Surrogate-model predictions

With surrogate HSE06, we obtain for N on the Ga sublattice paired with an extra Ga atom between lattice sites at nearest-neighbour distance in wurtzite GaN in P63mc a neutral-state association energy of 5.45 eV.
With ML-predicted HSE06, we obtain for a N_i interstitial beside a Be_Al substitution in wurtzite AlN in P63mc a binding energy of the -1 complex of 0.94 eV.
Calculations on F occupying one O site immediately neighbouring the Li_Hf substitutional defect in monoclinic HfO2 in P21/c with ML-predicted HSE06 yield a binding energy of the -2 complex of 1.43 eV.
Calculations on one Cr atom in an interstitial position next to an extra N atom between lattice sites in silicon with ML-predicted HSE06 yield a binding energy for Cr_i(+1) + N_i(0) → Cr_i–N_i(+1) of 1.46 eV.